crystal & functional & remark & density ρ [g/cm3] \\
\hline
SnO$_2$–ZrO$_2$–TiO$_2$ glass (75 mol% SnO$_2$, 16 mol% ZrO$_2$, 9 mol% TiO$_2$) & ML-r2SCAN+rVV10 & a learned potential made the glass & 6.18 \\
glassy Ta$_{78}$W$_{12}$Hf$_5$B$_5$ (at.%) & ML-r²SCAN & a learned potential made the glass & 15.87 \\